Neural-network predictions (not simulated directly):

Q: What does ML-r²SCAN give for Fe₂Sn (P6₃/mmc)?
A: The vibrational free energy (100 K) is 24.2 meV/atom.

Q: What does ML-r²SCAN give for AgHg₂P₆Rb₅ (C2/m)?
A: The vibrational free energy (100 K) is 17.2 meV/atom.

Task: estimate the ML-r²SCAN result for C₆H₁₁N₃O₆ (P1̄).
Answer: vibrational free energy (100 K) 204.1 meV/atom

Q: What does ML-r2SCAN+U give for Ca3Cr2O7 (Cmc21)?
A: The vibrational free energy (100 K) is 63.4 meV/atom.

Q: What does ML-r2SCAN+U give for F₆MoNaTl₂ (Fm3̄m)?
A: The vibrational free energy (100 K) is 27.8 meV/atom.

Q: What does ML-r²SCAN give for MgSnY (P6₃/mmc)?
A: The vibrational free energy (100 K) is 21.8 meV/atom.

Q: What does ML-r²SCAN give for AsCrSe (P2₁3)?
A: The vibrational free energy (100 K) is 31.8 meV/atom.

Q: What does ML-r²SCAN give for Al3Tl9Ni3GeS23 (P63)?
A: The vibrational free energy (100 K) is 29.7 meV/atom.

Task: estimate the ML-r2SCAN+U result for Ni₂O₉V₄ (P1).
Answer: vibrational free energy (100 K) 69.1 meV/atom

Q: What does ML-r²SCAN give for O₃PrY (Pnma)?
A: The vibrational free energy (100 K) is 51.2 meV/atom.

Q: What does ML-r²SCAN give for GeH₁₂Li₄N₆ (C222₁)?
A: The vibrational free energy (100 K) is 195.7 meV/atom.

Task: estimate the ML-r2SCAN+U result for CoCrO₄Sc (Imma).
Answer: vibrational free energy (100 K) 69.2 meV/atom